Estimates from a network trained on simulations for known or invented materials.

When Y3Mg3CuSi2 [P-62m] is calculated with ML-r2SCAN meta-GGA, the optical reflectivity R at 450 nm is 53 %. We ran ML-r2SCAN meta-GGA on Zr3ScCu3Te5 [P-43m] and found that its optical reflectivity R at 450 nm is 38 %. We ran ML-r2SCAN meta-GGA on Pd4Cu [I41/amd] and found that its optical reflectivity R at 450 nm is 63 %. When CaPtPd2B [P4/mmm] is calculated with ML-r2SCAN meta-GGA, the optical reflectivity R at 450 nm is 51 %. We ran ML-r2SCAN+rVV10 on BaSrRhIn [R3m] and found that its optical reflectivity R at 450 nm is 49 %. We ran ML-r2SCAN meta-GGA on Sc2HfWOs4 [R-3m] and found that its optical reflectivity R at 450 nm is 54 %. When KCaFe4Ni3P5 [P4/mmm] is calculated with ML-r2SCAN meta-GGA, the optical reflectivity R at 450 nm is 42 %. We ran ML-r2SCAN meta-GGA on Eu3Al6Zn11Ga3Pt3 [F-43m] and found that its optical reflectivity R at 450 nm is 60 %. When ZrSnW6 [P-1] is calculated with ML-r2SCAN meta-GGA, the optical reflectivity R at 450 nm is 53 %. We ran ML-r2SCAN meta-GGA on SrMgAg2Ga [Imm2] and found that its optical reflectivity R at 450 nm is 62 %. We ran ML-r2SCAN meta-GGA on Sc3Zn2Ga [P4/mmm] and found that its optical reflectivity R at 450 nm is 50 %. We ran ML-r2SCAN meta-GGA on Fe5Cu5Ga2 [F-43m] and found that its optical reflectivity R at 450 nm is 53 %. We ran ML-r2SCAN meta-GGA on Au8PtIn2 [Immm] and found that its optical reflectivity R at 450 nm is 57 %. We ran ML-r2SCAN meta-GGA on Y2MnGe [R-3] and found that its optical reflectivity R at 450 nm is 42 %. We ran ML-r2SCAN+rVV10 on Ca2GaSbSn [P21/m] and found that its optical reflectivity R at 450 nm is 47 %. We ran ML-r2SCAN+rVV10 on DySc6Te5 [C2/m] and found that its optical reflectivity R at 450 nm is 23 %. We ran ML-r2SCAN meta-GGA on Y5Ir2Te [I4/mcm] and found that its optical reflectivity R at 450 nm is 43 %. We ran ML-r2SCAN meta-GGA on BaAuAl6 [P4/mmm] and found that its optical reflectivity R at 450 nm is 59 %. We ran ML-r2SCAN meta-GGA on Mg8O [I4/mmm] and found that its optical reflectivity R at 450 nm is 84 %. We ran ML-r2SCAN meta-GGA on TiCuCo [Cmcm] and found that its optical reflectivity R at 450 nm is 55 %. We ran ML-r2SCAN meta-GGA on PtGe [I4/mcm] and found that its optical reflectivity R at 450 nm is 54 %. When ordered Sr0.25Ca0.75Ni5Sn2.25Ge0.75 [I4/mmm] is calculated with ML-r2SCAN meta-GGA, the optical reflectivity R at 450 nm is 42 %. When La3Y3Sn4Pt13 [Cmcm] is calculated with ML-r2SCAN meta-GGA, the optical reflectivity R at 450 nm is 49 %. We ran ML-r2SCAN meta-GGA on Mg6Ga4Ag2Pd5Pt3 [P21/m] and found that its optical reflectivity R at 450 nm is 49 %.